ML-r²SCAN gives Au alloyed with Y (T = 450 K) a free energy of solute segregation to grain boundaries of -0.48 eV.
ML-r²SCAN gives Ni alloyed with C (T = 550 K) a free energy of solute segregation to grain boundaries of -0.82 eV.